Estimates, from a fitted model

Columns: ML-estimated formation enthalpy [eV atom⁻¹]; ML-estimated volume per atom [Å³ per atom]
W6Cu3Al2O18, -2.1, 10.8
Kr0.9W0.1, -0.43, 41
Sr3Fe, 0.11, 43
Zn2Ge, -0.04, 18.0
YBrO, -3.3, 20
ErOF, -4.2, 12.8
TlMnCl3 (space group #62), -1.4, 25
GeN, -0.18, 13.8